Machine-learning estimates for materials that may not exist (not calculations).

crystal, symmetry, case, method, remark, transition level above valence band (+1/0) [eV]
AsBaCu, P6_3/mmc, arsenic vacancy, ML-r2SCAN with HSE06 band edges, further charges may be stable, 0.4